Surrogate-model predictions for possibly hypothetical materials

ML-DFT-r2SCAN run on LaEuZn2Ni5P5 in P1, (010) face finished: electron work function = 3.87 eV
ML-DFT-r2SCAN run on Ba2CaSi4In2O14 in I-42m, (110) face finished: γ_surf = 1.17 J/m2
ML-r2SCAN with HSE06 band edges run on MgCl2 in Pbcn, Cl self-interstitial (remark: further charges may be stable) finished: (0/−) charge transition level above the VBM = 2.98 eV
ML-DFT-r2SCAN run on Zr2PtGe2 in C2/m finished: plasma frequency ωp = 2.70 eV
ML-DFT-r2SCAN run on LiGa5W5 in Cmc21, (001) face finished: hydrogen adsorption energy calculated with the r²SCAN functional = -0.50 eV
ML-r2SCAN+rVV10 with HSE06 band edges run on Cu2CdSnS4(001)/CuAlTe2(110) heterostructure finished: VBM of Cu2CdSnS4 relative to CuAlTe2 = -0.24 eV
ML-DFT-r2SCAN run on amorphous Hf72Zr28 oxynitride with 6% N (remark: a learned potential made the glass) finished: dielectric constant κ (static) = 21.4
ML-r2SCAN+rVV10 run on Ce(001)–Ga2O3(010) (β-gallia type) interface (remark: this method failed a lab check) finished: work of interfacial separation per unit area = 3.22 J/m2
ML-r2SCAN and HSE06 run on double perovskite NaGdMgWO6 finished: static dielectric constant κ = 16.9
ML-r2SCAN+rVV10 with HSE06 band edges run on Bi2GeS4 in R-3m, Ge vacancy (remark: further charges may be stable) finished: (0/−) charge transition level above the VBM = 0.10 eV
ML-DFT-r2SCAN run on NaAgPuS3 in P3 finished: direction-averaged phonon thermal conductivity of the isotopically pure crystal at 300 K from the Boltzmann transport equation with r2SCAN = 1.04 W/(m K)
ML-r2SCAN+rVV10 run on amorphous Hf89Zr6Si5 oxide (remark: a learned potential made the glass) finished: energy of formation = -3.69 eV per atom
ML-HSE06+SOC run on Ge0.90625Si0.09375/Zn0.9375Hg0.0625Se (substrate: GaAs(001)) (remark: this method failed a lab check) finished: VBM of Si0.09375Ge0.90625 relative to Hg0.0625Zn0.9375Se = 1.31 eV
ML-DFT-r2SCAN run on ZnTiO3 in R-3, (10-14) face, from the bulk band edges finished: ionization energy = 7.53 eV
ML-r2SCAN+rVV10 with HSE06 band edges run on R3m GeTe(11-20) on R-3m RbYS2(10-14) finished: VBM of GeTe relative to RbYS2 = 1.68 eV
ML-r2SCAN+U+rVV10 run on Sr2CrZrO6 in I4/m, (101) surface finished: ionization energy = 4.39 eV
an ML model of a dielectric-dependent hybrid+SOC run on CaHfO3/BaSnO3 (substrate: CaSnO3(001)) (remark: this method failed a lab check) finished: CBM of BaSnO3 relative to CaHfO3 = -3.35 eV
ML-DFT-r2SCAN run on Mg2ScFeRh2O8 in P-1 finished: static dielectric constant κ = 12.6
ML-DFT-HSE06 run on YGaCO in P63mc, (10-10) face, from the bulk band edges finished: ionization energy = 4.29 eV
ML-DFT-r2SCAN run on BaLa2Te4 in I-42d finished: electronic part of the relative permittivity at the r²SCAN level = 9.1
ML-DFT-r2SCAN run on Sc2TiO5 in Cc finished: electron effective mass = 4.5 m_e
ML-r2SCAN with HSE06's shift run on SiYTaOxNy glass (Si:Y:Ta = 83:10:7, O:N = 31:69) (remark: a learned potential made the glass; this method failed a lab check) finished: predicted optical band gap Eg from the Tauc plot = 3.86 eV
ML-r2SCAN+U run on La2NiAlO6 in C2/m (remark: without LO-TO splitting) finished: maximum zone-center phonon frequency (no LO-TO splitting) = 723 cm^-1
ML-r2SCAN+rVV10 run on single-layer ZrSe2 on a 1T-TaSe2 electrode finished: unrelaxed W_sep = 0.27 J/m2